crystal	space group	method	bulk resistivity at room temperature [μΩ-cm]
InPd₄Y	F4̄3m, no. 216	ML-r2SCAN meta-GGA	41.3
InFe₂Y	P6̄m2, no. 187	ML-r2SCAN meta-GGA	52
W₁₆Mo₈SnZn₂	Fmmm, no. 69	ML-r2SCAN meta-GGA	22.3
Al₃FeY₂	P6₃/mmc, no. 194	ML-r2SCAN meta-GGA	66
AuCaTe	F4̄3m, no. 216	ML-r2SCAN meta-GGA	63
Ti8Ga2N3	C2/m	ML-r2SCAN meta-GGA	68
Hf₄UN₅	R3̄m, no. 166	ML-r2SCAN meta-GGA	28.3
Al3In3SbSe	R3m	ML-PBEsol + spin-orbit coupling	31.1
ScSrGe	P2₁3, no. 198	ML-DFT (PBEsol)	129
PdNiTe₄	P2/m, no. 10	ML-r2SCAN meta-GGA	27.1
Ti₆Ta₅HfN₇	P3m1, no. 156	ML-r2SCAN meta-GGA	30.8
Ru₂In₃U₂Li	Cm, no. 8	ML-r2SCAN meta-GGA	116
Mo₂HgZr₂YN₆	P6₃/mmc, no. 194	ML-r2SCAN meta-GGA	70
Os₂ZnTm₄	Cmcm, no. 63	ML-r2SCAN meta-GGA	52
Cu₄B₃C₅	Cmm2, no. 35	ML-r2SCAN meta-GGA	13.9
BaInSn	P63/mmc	ML-PBEsol + spin-orbit coupling	79